Source of all values: a machine-learned model estimating the named method's output, not calculations or measurements. Some random noise has been added.

The ML-estimated r2SCAN meta-GGA number for the segregation energy (negative when the best interface site is more stable than a site inside the semiconductor) of the F_i defect in the interfacial region of PtGe2 (CaCl2 type)/Si(100) (remark: an idealized interface) is -1.1 eV.
The ML-estimated r2SCAN meta-GGA interface segregation energy (lowest-energy interface site minus semiconductor bulk site) for a-Y0.8Ta0.2O1.7 on SiGe3(001) with C on a host lattice site at the interface (remark: an idealized interface; a learned potential made the glass) is -0.6 eV.
For a system consisting of the Bi-on-Ge substitution at the junction of Be and Ge(111) (remark: an idealized interface), the ML-estimated r2SCAN meta-GGA segregation energy (energy change on moving the dopant from inside the semiconductor to its most stable interface site) is -0.4 eV.
For a substitutional S atom at the boundary between Si(110) and a film of Cu (remark: an idealized interface), the interfacial segregation energy (energy at the preferred interface site, taking the semiconductor interior as zero) expected from ML-estimated r2SCAN meta-GGA is -1.6 eV.
